ML-r2SCAN gives BaCaHgGe (101) (space group P4/nmm, tetragonal) an ionization potential (IP) of 2.74 eV.

ML-r2SCAN predicts that SnMoO4 (space group P21/c) has a modulus of rigidity (G) of 99 GPa.

ML-r²SCAN+U+rVV10 gives Fr4MnCl6 (space group R-3c) an estimated band gap of 4.09 eV.

ML-r²SCAN with HSE06 band edges gives Re$_{W}$ in lead nickel tungstate (space group Fm$\bar{3}$m, cubic) (optimal growth conditions for forming the defect) (remark: further charges may be stable) a midgap formation energy of 0.10 eV.